Calculated results with some random noise added

{"formula": "bixbyite In2O3", "sg": "Ia-3", "case": "C on O's site next to interstitial H", "xc": "approximate HSE06", "transition level below conduction band (+1/-1) [eV]": -0.29}